{"formula": "Hf4IrGa3", "sg": "Pmm2", "case": "(122) surface", "xc": "ML-r2SCAN meta-GGA", "E_vac − EF [eV]": 4.27}